SrCr2As2 in P-3m1 by ML-DFT (r2SCAN) → estimated energy band gap 0.0 eV